ML-r2SCAN+U gives BaLaNiRuO6 (I-4) a hole mass of 4 m_e.

ML-r²SCAN predicts that the interface between SnHf and a-HfO2 (remark: a learned potential made the glass; this method failed a lab check) has an effective work function of 3.6 eV.

ML-r2SCAN+rVV10 gives amorphous Ge61As13Se26 (at.%) (remark: a learned potential made the glass) a Young's modulus of 50 GPa.

ML-r²SCAN predicts that Pr2AlGe6 (C2/m) has a shear modulus of 46 GPa.

ML-HSE06 on a learned potential's paths gives Ca vacancy (V_Ca) diffusion in CaNiS2 (Cmcm) (ion charge: 2, path: the easiest) a migration barrier of 0.8 eV.

ML-r²SCAN predicts that the (110) surface plane of HgIn2Te4 (I-4) (from the bulk band edges) has an ionization potential of 5.5 eV.

ML-r2SCAN+rVV10 gives K2Si6H15 (I4mm) an estimated band gap of 2.5 eV.

ML-r2SCAN+U and HSE06 predicts that NiS2O6F2 (P-3) has a static dielectric constant of 4.1.

ML-HSE06 gives NaMgBiO4 (P4/nmm) an estimated band gap of 2.3 eV.

ML-DD-r2SCANH with spin-orbit coupling gives Hf3Zr3Ti2O16 (P-1) an estimated band gap of 5.3 eV.

ML-r²SCAN gives Ca3Ni4Te3Ir8 (Amm2) a formation energy of -0.3 eV per atom.

ML-r2SCAN+rVV10 predicts that CrInH8C2N2 (Fdd2) has a hole mass of 6 m_e.

ML-r2SCAN+rVV10 predicts that the Pd(001)/CaWO4(112) interface (remark: this method failed a lab check) has a work of separation of 0.8 J/m².

ML-HSE06 predicts that Cu2MnHfS4 (C2/c) has an electronic permittivity of 7.6.

ML-r²SCAN gives BiSc2RuO8 (Cmmm) an electronic permittivity by r2SCAN of 8.0.

ML-r²SCAN gives BiAm3Sn4O14 (R-3m) a hole mass of 9 m_e.

ML-r2SCAN+rVV10 predicts that amorphous Ti0.62B0.38O0.87N0.63 (remark: a learned potential made the glass) has a formation energy of -2.2 eV/atom.

ML-HSE06 + SOC gives the Hg0.5Cd0.5Te–Zn0.1875Mg0.8125Se0.125Te0.875 heterointerface grown on CdTe(001) (remark: this method failed a lab check) a hole barrier from the first layer into the second of 0.7 eV.

ML-r²SCAN predicts that HfGe on GaN(000-1) has an interface energy of 0.5 J/m².

ML-r²SCAN predicts that amorphous Te0.83Ta0.09Mg0.08O1.48N0.32 (remark: a learned potential made the glass) has an estimated gap with tail states of 2.1 eV.

ML-r²SCAN predicts that Mn2Ru3Ag (P4/mmm) has an estimated band gap of 0.0 eV.

ML-r2SCAN+U predicts that SrTi2(P2O7)2 (C2/c) (remark: without LO-TO splitting) has a highest zone-center phonon frequency of 1240 cm⁻¹.

ML-r²SCAN predicts that the (112) surface plane of Co4Zn5 (I4/mmm) has a surface energy of 1.6 J/m².

ML-HSE06 predicts that amorphous Ge31Si18Se33Te18 (remark: a learned potential made the glass) has an estimated gap without tail states of 1.8 eV.

ML-r²SCAN gives the (10-14) surface of Mg3(CO3)2 (R-3c) an ionization potential of 6.2 eV.

ML-HSE06 gives Sb on Bi's site in K8MgMnBi4 (I-4) (remark: further charges may be stable) a transition level above valence band (0/-1) of 1.2 eV.

ML-r2SCAN+rVV10 gives BP3O6N2 (C2/m) a mean electron effective mass of 0.7 electron masses.

ML-r2SCAN+U+rVV10 gives Li4MoBr6Au (F-43m) a mean electron effective mass of 1.1 electron masses.

ML-r²SCAN gives the (212) surface plane of ScHfZrAl (Pmmm) a surface energy of 1.7 J/m².

ML-r²SCAN predicts that Sr and Te on each other's sites in Sr2CaTeO6 (R-3) (charge: 0) has an energy to exchange two nearby atoms of 6.6 eV.

ML-r²SCAN gives BaTa2P2H4O9 (P-1) a static dielectric constant of 10.

ML-r2SCAN with HSE06 band edges predicts that an Ag-on-vanadium antisite (Ag_V) in RbAg2VSe4 (Ama2) (remark: further charges may be stable) has a transition level above valence band (0/-1) of 0.6 eV.